{"formula": "KTa0.25Sb0.75O3/PbTiO3 on Ba0.5Sr0.5TiO3(001)", "xc": "an ML model of a dielectric-dependent hybrid + spin-orbit coupling", "remark": "this method failed a lab check", "ΔEv (first layer relative to the second layer) [eV]": -1.74}
{"formula": "RhMgTi2TaC2O3", "sg": "#11", "xc": "ML-DFT (r2SCAN)", "shear modulus [GPa]": 106}
{"formula": "amorphous In–Pb–O (22.6 at.% In, 21.7 at.% Pb and 55.7 at.% O)", "xc": "ML-r2SCAN+rVV10", "remark": "a learned potential made the glass", "formation energy [eV/atom]": -1.54}
{"formula": "BaDyB12", "sg": "#225", "xc": "ML-DFT (r2SCAN)", "bare plasma frequency ωpl [eV]": 4.21}